Pnma NdBO3(011) on I41/amd HfSiO4(101) by ML-r2SCAN+rVV10 with HSE06 band edges (remark: 4f levels left out) -> valence offset (film less substrate) 0.0 eV
potassium phosphide (0001)/potassium bromide (100) junction, fit 2 by ML-r2SCAN+rVV10 with HSE06 band edges -> valence offset (film less substrate) 4.1 eV
copper(I) bromide (110)/tetragonal hafnium oxide (001) junction by ML-r2SCAN+rVV10 with HSE06 band edges -> valence offset (film less substrate) 3.4 eV
CdZnTe2(100) [zincblende (110)]/silicon(110) junction, fit 2 by ML-r2SCAN+rVV10 with HSE06 band edges -> valence offset (film less substrate) -0.5 eV
sodium telluride (111)/Sr3Ti2O7(001) junction by ML-r2SCAN+rVV10 with HSE06 band edges -> valence offset (film less substrate) 1.0 eV
BaTiSi3O9(0001)/silica(100) (P41212) junction by ML-r2SCAN+rVV10 with HSE06 band edges -> valence offset (film less substrate) 1.0 eV
magnesium dititanate (001)/AgYTe2(001) junction by ML-r2SCAN+rVV10 with HSE06 band edges -> valence offset (film less substrate) -3.2 eV
R-3m AgScO2(11-20) on Pnnm CaCl2(100) by ML-r2SCAN+rVV10 with HSE06 band edges -> valence offset (film less substrate) 1.5 eV
Ba2ZnN2(001)/silver oxide (100) junction by ML-r2SCAN+rVV10 with HSE06 band edges -> valence offset (film less substrate) 0.9 eV
barium fluoride (111)/germanium(111) junction, fit 2 by ML-r2SCAN+rVV10 with HSE06 band edges -> valence offset (film less substrate) -5.5 eV
I-43m Li3NbO4(110) on F-43m ZnTe(110) by ML-r2SCAN+rVV10 with HSE06 band edges -> valence offset (film less substrate) -2.9 eV
GST124(0001)/cuprous oxide (111) junction by ML-r2SCAN+rVV10 with HSE06 band edges -> valence offset (film less substrate) 0.5 eV
gadolinium scandate (001)/rubidium bromide (100) junction by ML-r2SCAN+rVV10 with HSE06 band edges (remark: 4f levels left out) -> valence offset (film less substrate) 1.2 eV
P21/c Mg3P2O8(011) on P42/mnm SnO2(100) by ML-r2SCAN+rVV10 with HSE06 band edges -> valence offset (film less substrate) 0.1 eV
Si3Ge(210) [diamond structure (310)]/germanium(100) junction, fit 3 by ML-r2SCAN+rVV10 with HSE06 band edges -> valence offset (film less substrate) -0.4 eV
gadolinium niobate (010)/GST(0001) junction by ML-r2SCAN+rVV10 with HSE06 band edges (remark: 4f levels left out) -> valence offset (film less substrate) -3.5 eV
Ba3GeO(010)/RbTmS2(10-14) junction by ML-r2SCAN+rVV10 with HSE06 band edges (remark: 4f levels left out) -> valence offset (film less substrate) 2.7 eV
Fm-3m CaSe(100) on P4/nmm BaHBr(001) by ML-r2SCAN+rVV10 with HSE06 band edges -> valence offset (film less substrate) 1.0 eV
zinc silicate (11-20)/Sr3As4(110) junction, fit 3 by ML-r2SCAN+rVV10 with HSE06 band edges -> valence offset (film less substrate) -3.2 eV
indium antimonide (110)/tin disulfide (0001) junction, fit 2 by ML-r2SCAN+rVV10 with HSE06 band edges -> valence offset (film less substrate) 2.1 eV
indium nitride (10-10)/hafnium silicate (100) junction, fit 3 by ML-r2SCAN+rVV10 with HSE06 band edges -> valence offset (film less substrate) 2.7 eV
cubic zinc sulfide (100)/tetragonal lead titanate (210) junction by ML-r2SCAN+rVV10 with HSE06 band edges -> valence offset (film less substrate) 0.2 eV
magnesium scandium sulfide (110)/SrAu2O4(112) junction by ML-r2SCAN+rVV10 with HSE06 band edges -> valence offset (film less substrate) 0.6 eV
lanthanum fluorosulfide (001)/CaZn2As2(10-11) junction by ML-r2SCAN+rVV10 with HSE06 band edges -> valence offset (film less substrate) -2.6 eV